Approximate values from a learned model for real and hypothetical materials

| crystal | symmetry | method | result |
|---|---|---|---|
| K₆Cr₄InBiS₁₂ | C2/m | ML-DFT (r2SCAN) | electron effective mass m* 3.1 mₑ |
| film of BeAu on 6H-SiC(0001) | - | ML-DFT (r2SCAN) | interface energy E_int 1.53 J/m^2 |